compound; theory; remark; electron barrier from the first layer into the second [eV]
PbZrxGe1−xO3 (x = 0.25)/KxAg1−xNbO3 (x = 0.5) heterojunction, coherently strained to (001)-oriented LaAl0.75Sc0.25O3; an ML model of a dielectric-dependent hybrid + SOC; this method failed a lab check; -1.03